Note: every value here is a machine-learned estimate of the named method's result; none was calculated or measured. Some random noise has been added.

The short answer is that the ML-predicted HSE06 binding energy of the added interstitial for Al at an interstitial site added to a monovacancy with four Be substituted in its first shell in Si (remark: all defects neutral) is 2.9 eV.
ML-predicted HSE06 predicts the neutral-pair binding energy for germanium with Y substituting for Ge sitting right next to Zr on a host lattice site to be 2.2 eV.
As for a vacancy decorated with two Be on adjacent substitutional sites in Si after capturing an extra Cr atom between lattice sites, the sequential binding energy (energy with which the preformed neutral cluster holds one further neutral interstitial) with ML-predicted HSE06 comes out at 2.1 eV.
The ML-predicted HSE06 number for the pair binding energy (neutral charge states, negative if unbound) of the Sc_Ge substitutional defect directly beside Li at an interstitial site in SiGe, ordered as zinc blende (the real alloy is random) is about 1.7 eV.
Result for the nearest-neighbour pair of Sb on a host lattice site and the Cu-on-Si substitution in Si, ML-predicted HSE06 level, pairing energy (isolated neutral defects minus neutral pair, positive if bound): 1.47 eV.
ML-predicted HSE06 puts the total binding energy (fully separated minus clustered, neutral charge states throughout) for a cluster of one Si and one P substituted next to a vacancy in Ge at 1.4 eV.
Going by ML-predicted HSE06, the binding energy of the added interstitial for a single Se2V defect in Ge (Fd-3m) with F at an interstitial site attached (remark: all defects neutral) should be about 1.8 eV.
The ML-predicted HSE06 data give the pair binding energy for the Fe-on-Si substitution immediately neighbouring an extra Li atom between lattice sites in SiGe, ordered as zinc blende (the real alloy is random) (remark: all defects neutral) as about 1.8 eV.
This section concerns Cu occupying one Ge site and one Ga atom in place of a host Si atom in adjacent positions in the SiGe lattice (remark: all defects neutral), whose defect-pair binding energy in ML-predicted HSE06 is 0.9 eV.
In this work, the pair dissociation energy (energy needed to split the neutral pair into isolated neutral defects) for the 1NN complex of Si at a site normally held by Ge with Na on a host lattice site in Ge at the ML-predicted HSE06 level is 0.2 eV.
This section concerns a single B atom replacing Ge next to substitutional Au on the Ge site in SiGe, ordered as zinc blende (the real alloy is random), whose complex binding energy (sum of the two neutral formation energies minus that of the neutral pair) in ML-predicted HSE06 is about 0.02 eV.
The ML-predicted HSE06 result for the overall cluster binding energy (all species neutral, positive when more stable than the fully separated parts) of a vacancy whose nearest neighbours include three Bi in Ge is 4.5 eV.
Estimated defect-pair binding energy for a pair of adjacent defects in germanium comprising Ca on the Ge sublattice and W at an interstitial site (remark: all defects neutral) (ML-predicted HSE06): about 1.95 eV.
Modelling a complex of a single Ca atom replacing Ge and the Li-on-Ge substitution at nearest-neighbour separation in Ge (Fd-3m) with ML-predicted HSE06, one finds that the defect binding energy (pair and separate parts all uncharged, positive means bound) is 2.5 eV.
Density functional theory with ML-predicted HSE06 puts the binding energy (drop in energy from two distant neutral defects to one neutral pair) for a single S interstitial adjacent to vanadium occupying one Ge site in Ge at 1.3 eV.
For the complex formed when an interstitial F atom joins a vacancy with four B on neighbouring lattice sites in Si, the ML-predicted HSE06 trap binding energy (last interstitial only, all species neutral, positive if trapped) is about 2.94 eV.
With the ML-predicted HSE06 functional, the binding energy (separated minus paired, all defects neutral) for silicon with an interstitial Nb atom sitting right next to substitutional Zn works out to about 2.0 eV.
Here the pairwise binding energy for a defect pair in germanium with interstitial O next to a substitutional Ca atom (remark: all defects neutral) is given by ML-predicted HSE06 as 1.70 eV.
